Estimates for ideal, clean interfaces

With ML-estimated r2SCAN+rVV10, we obtain for R-3 Y6WO12(10-11) on R-3m RbLuSe2(0001) a work of separation of 0.48 J/m².

Calculations on the Cmcm Fe3Al2Si4(001)/Fm-3m LiCl(100) interface with ML-estimated r2SCAN+rVV10 (remark: this method failed a lab check: work of separation) yield a work of separation of 0.53 J/m².

With ML-estimated r2SCAN+rVV10, we obtain for the Pnma La2TiO5(001)/I-42m Cu2WS4(001) interface a work of separation of 0.37 J/m².

Calculations on the Pm-3n Nb3Pt(111)/P3121 BiPO4(10-10) interface with ML-estimated r2SCAN+rVV10 (remark: this method failed a lab check: work of separation) yield a work of separation of 2.35 J/m².

Calculations on the Fm-3m Pb(110)/Fd-3m Ge(110) interface with ML-estimated r2SCAN+rVV10 (remark: this method failed a lab check: work of separation) yield a work of separation of 1.31 J/m².

With ML-estimated r2SCAN+rVV10, we obtain for the F-43m LiZnP(110)/I-42d CuInSe2(110) interface a work of separation of 1.27 J/m².

Calculations on the Pnma Cr3C(011)/Fm-3m LiBr(100) interface with ML-estimated r2SCAN+rVV10 (remark: this method failed a lab check: work of separation) yield a work of separation of 0.61 J/m².

Calculations on Cmcm ScGe(111) on Fd-3m Si(100) with ML-estimated r2SCAN+rVV10 (remark: this method failed a lab check: work of separation) yield a work of separation of 1.74 J/m².

Calculations on P4132 Mo3Al2C(110) on Pm-3m CsPbF3(110) with ML-estimated r2SCAN+rVV10 (remark: this method failed a lab check: work of separation) yield a work of separation of 1.16 J/m².

With ML-estimated r2SCAN+rVV10, we obtain for P21/c SrBiO3(10-1) on I-42d AgInSe2(110) a work of separation of 1 J/m².

With ML-estimated r2SCAN+rVV10, we obtain for Fm-3m RbCl(100) on Fm-3m ThO2(111) a work of separation of 0.36 J/m².

With ML-estimated r2SCAN+rVV10, we obtain for the C2/m TaAs2(20-1)/Pn-3m Ag2O(100) interface (remark: this method failed a lab check: work of separation) a work of separation of 2.18 J/m².

Calculations on the Im-3m W(111)/F-43m AlAs(111)B interface with ML-estimated r2SCAN+rVV10 (remark: this method failed a lab check: work of separation) yield a work of separation of 3.23 J/m².

Calculations on the Pnnm NiSb2(010)/Fm-3m LuS(100) interface with ML-estimated r2SCAN+rVV10 yield a work of separation of 1.36 J/m².

With ML-estimated r2SCAN+rVV10, we obtain for the Cmcm TiSi2(010)/Cmcm CsCuO(110) interface (remark: this method failed a lab check: work of separation) a work of separation of 0.52 J/m².

With ML-estimated r2SCAN+rVV10, we obtain for R-3c Zr3O(11-23) on P63/mmc MoSe2(0001) (remark: this method failed a lab check: work of separation) a work of separation of 1.46 J/m².

Calculations on the P2/c ZnWO4(110)/R-3m NaTmS2(0001) interface with ML-estimated r2SCAN+rVV10 yield a work of separation of 0.64 J/m².

Calculations on P63/mmc Zr2InN(0001) on Fm-3m Pt(111) with ML-estimated r2SCAN+rVV10 yield a work of separation of 5.94 J/m².

Calculations on Fm-3m YSe(100) on F-43m SiC(100) with ML-estimated r2SCAN+rVV10 (remark: this method failed a lab check: work of separation) yield a work of separation of 3.41 J/m².

With ML-estimated r2SCAN+rVV10, we obtain for Ag(111) on CaTiO3(100) (orthorhombic perovskite structure) (remark: this method failed a lab check: a work of adhesion's change between two substrates) a work of separation of 0.7 J/m².

Calculations on the R-3m LiPb(10-11)/Fd-3m LaRu2(110) interface with ML-estimated r2SCAN+rVV10 yield a work of separation of 2.17 J/m².

Calculations on the P-6m2 WC(10-11)/Pnma Ru2Si(001) interface with ML-estimated r2SCAN+rVV10 yield a work of separation of 4.54 J/m².

Calculations on I4/mmm Ba3In2O6(001) on P-42m AgIn5Se8(001) with ML-estimated r2SCAN+rVV10 yield a work of separation of 0.46 J/m².

With ML-estimated r2SCAN+rVV10, we obtain for P6/mmm AlB2(0001) on Pm-3m FeNi3(100) a work of separation of 5.02 J/m².